Output of a DFT surrogate for real and hypothetical materials

When Li2Tl2SeS3 (space group C2) is calculated with ML-DFT-r2SCAN, the static relative permittivity is 10.5.